# Approximate values from a learned model for real and hypothetical materials

formula  symmetry  case  functional  result
Ti2RuO7(001) slab  Cm  -  ML-DFT (r2SCAN)  adsorption energy of OOH by r2SCAN 4.29 eV
UPd2Si(101) slab  Pnma  -  an ML model of the study of adsorption in HSE06 (starting from r2SCAN's structures)  adsorption energy of O by HSE06 -1.95 eV
Li10Ca2Te3Se4(0001) slab  P-3m1  -  ML-DFT (r2SCAN)  adsorption energy of H by r2SCAN 1.54 eV
Mn2FeCoGa4  P4/mmm  (104) surface  ML-RPBE  adsorption energy of OOH by RPBE 3.21 eV
LaMgZn2Si2  P-3m1  (10-12) surface  ML-RPBE  adsorption energy of N by RPBE -0.51 eV
Ba3GeSe4(01-12) slab  R3m  -  ML-RPBE  adsorption energy of N by RPBE 1.73 eV
Nb19Si20  P2/c  (010) surface  ML-RPBE  adsorption energy of N by RPBE -0.86 eV
Sc3Pd4(14-50) slab  R-3  -  an ML model of the study of adsorption in HSE06 (starting from r2SCAN's structures)  adsorption energy of H2O by HSE06 -0.86 eV
In3Ga  Cmcm  (100) surface  ML-DFT (r2SCAN)  adsorption energy of H by r2SCAN 0.45 eV
ZrNi4Sb2(201) slab  P42/mnm  -  ML-RPBE  adsorption energy of CH3 by RPBE 0.56 eV
SiO2 (silicon(IV) oxide)  P3121  (11-21) face  an ML model of the study of adsorption in HSE06 (starting from r2SCAN's structures)  adsorption energy of OH by HSE06 1.01 eV
SmScSi(001) slab  I4/mmm  -  ML-BEEF-vdW, on RPBE's structures  adsorption energy of S by BEEF-vdW -2.57 eV